Machine-learning estimates, not calculations

Formula & Method & Remark & Result \\
\hline
RbHoSe$_2$(0001)/SnSe(100) (Pnma) junction & surrogate r²SCAN+rVV10 & - & ideal work of separation (W$_{sep}$) 0.24 J/m^2 \\
Ag(111)/MnO$_2$(100) junction & surrogate r²SCAN+rVV10 & this method failed a lab check: work of separation & ideal work of separation (W$_{sep}$) 1.22 J/m^2 \\
Sb$_2$S$_3$(100)/LiBr(100) junction & surrogate r²SCAN+rVV10 & - & ideal work of separation (W$_{sep}$) 0.23 J/m^2 \\
V$_3$Sn(100)/Ni$_3$S$_2$(10-11) junction & surrogate r²SCAN+rVV10 & - & ideal work of separation (W$_{sep}$) 2.96 J/m^2 \\
Nb$_2$GaC(0001)/Co$_2$FeAl(110) junction & surrogate r²SCAN+rVV10 & - & ideal work of separation (W$_{sep}$) 4.93 J/m^2 \\
CuZn(110)–NaF(001) interface & surrogate r²SCAN+rVV10 & this method failed a lab check: a work of adhesion's change between two substrates & separation work 0.36 J/m^2 \\
LaZn(110)/NdSb(100) junction & surrogate r²SCAN+rVV10 & - & ideal work of separation (W$_{sep}$) 1.29 J/m^2 \\
ScSb(100)/Ge$_4$As$_2$Te$_7$(0001) junction & surrogate r²SCAN+rVV10 & this method failed a lab check: work of separation & ideal work of separation (W$_{sep}$) 0.39 J/m^2 \\
P6/mmm TiB2(0001) on Pm-3m Ba3SnO(110) & surrogate r²SCAN+rVV10 & - & ideal work of separation (W$_{sep}$) 1.6 J/m^2 \\
Pnnm Zr2Se(010) on P6/mmm LaZn5(10-10) & surrogate r²SCAN+rVV10 & - & ideal work of separation (W$_{sep}$) 2.46 J/m^2 \\
monoclinic Ga$_2$O$_3$(100)/KBr(100) junction & surrogate r²SCAN+rVV10 & - & ideal work of separation (W$_{sep}$) 0.31 J/m^2 \\
Ta$_3$B$_2$(111)/MnSb(10-10) junction & surrogate r²SCAN+rVV10 & - & ideal work of separation (W$_{sep}$) 2.87 J/m^2 \\
In(110)/Ag$_2$SeO$_4$(011) junction & surrogate r²SCAN+rVV10 & this method failed a lab check: work of separation & ideal work of separation (W$_{sep}$) 1.1 J/m^2 \\
CuAlS$_2$(101)/Pr$_2$O$_2$Se(01-11) junction & surrogate r²SCAN+rVV10 & - & ideal work of separation (W$_{sep}$) 0.73 J/m^2 \\
FeCo(110)/LaRu$_2$(100) junction & surrogate r²SCAN+rVV10 & - & ideal work of separation (W$_{sep}$) 3.54 J/m^2 \\
Nd$_2$O$_2$Te(103)/LiAlSi(110) junction & surrogate r²SCAN+rVV10 & - & ideal work of separation (W$_{sep}$) 0.97 J/m^2 \\